About these data: all values are estimated by a machine-learned model of the named method and are neither calculated nor measured. Some random noise has been added.

Method: estimated HSE06; property: neutral-interstitial binding energy; structure: an interstitial W atom attached to a vacancy whose nearest neighbours include two As in Ge; value: 2.80 eV.
Result for the Nb_i defect trapped by the Sb2V cluster in Si, estimated HSE06 level, incremental binding energy (separate cluster and interstitial minus the combined complex, all neutral): about 2.8 eV.
Result for a pair of adjacent defects in Ge (Fd-3m) comprising the Ag_Ge substitutional defect and an interstitial S atom (remark: all defects neutral), estimated HSE06 level, defect-defect binding energy: about 0.9 eV.
The estimated HSE06 data give the interstitial binding energy (relative to the existing neutral cluster and a distant neutral interstitial, positive if bound) for Pd at an interstitial site held at a vacancy whose nearest neighbours include four B in germanium as about 2.8 eV.
Within the estimated HSE06 approximation, the binding energy (energy released when two neutral defects form a neutral pair) for one Fe atom in an interstitial position and Zn at an interstitial site in adjacent positions in the silicon lattice takes the value 0.95 eV.
Estimated HSE06 | the C3V cluster in Si (Fd-3m) after capturing C at an interstitial site | interstitial detachment energy (cost of moving the added interstitial far from the cluster, all species neutral) | 3.1 eV
In the estimated HSE06 description of a single Mo interstitial held at a complex of one vacancy and two Te on adjoining lattice sites in germanium, the trap binding energy (last interstitial only, all species neutral, positive if trapped) is 1.5 eV.
For interstitial Ta held at the dopant-decorated vacancy SbV in Ge (Fd-3m) (remark: all defects neutral), we find the estimated HSE06 interstitial trapping energy to be 2.9 eV.
With exchange and correlation described by estimated HSE06, the neutral binding energy (referenced to the two isolated neutral defects, positive if pairing is favoured) for the nearest-neighbour pair of Mn on the Si sublattice and interstitial Li in SiGe, ordered as zinc blende (the real alloy is random) is about 1.63 eV.
